Estimates, from a fitted model

Each compound, then its ML-estimated effective mass of electrons [m_e]
Na0.96Li0.04TaCl6 3.57
GePtSe4 0.451
rhombohedral Cs4HgP2 (R-3m) 0.358
As0.4P0.6 0.256
Na3AlInAs3 0.173
Sb0.75InAs0.25 0.0167
O0.2C0.8 1.48
tetragonal GdI2BrO4 (P4/mmm) 1.44
YbZn3P3 0.76
Cd1.0875Ca0.3625In1.1Sn0.45O4 0.228
GeO 0.441
KSmTe4 0.54